Predictions of a model fitted to DFT:

At the ML-r2SCAN+rVV10 level, glassy SiTiBOxNy (Si:Ti:B = 70:27:3, O:N = 62:38) (remark: a learned potential made the glass) shows a mean bond length ⟨d⟩ of 1.77 Å.

According to ML-r²SCAN, the (11-20) surface of BaHg2Sb2O7 (R32) has an isotropic surface stress f (tensile positive) of 0.2 N/m.